Properties predicted by machine learning (not calculations):

When Hf24VGe15 [#44] is calculated with an ML model of the bands' velocities (r2SCAN, with PBEsol's spin-orbit correction), the plasma energy in r2SCAN is 2.00 eV.
When Mg2ZnGa [#11] is calculated with ML-DFT (r2SCAN), the plasma frequency is 6.47 eV.
When Ba2AgGa2 [C2/m] is calculated with ML-DFT (r2SCAN), the plasma frequency is 2.25 eV.
When Mg2InTe [P4/mmm] is calculated with ML-DFT (r2SCAN), the plasma frequency is 6.14 eV.
We ran ML-DFT (r2SCAN) on Ir2AuSi4 [#166] and found that its plasma frequency is 5.97 eV.
When Sr2NiIrGa4 [#38] is calculated with ML-DFT (r2SCAN), the plasma frequency is 4.12 eV.
When Zr8Ni3Ir [#143] is calculated with ML-DFT (r2SCAN), the plasma frequency is 1.96 eV.
We ran ML-r2SCAN+rVV10 on AgTa4Se6S2 [#12] and found that its plasma frequency is 2.29 eV.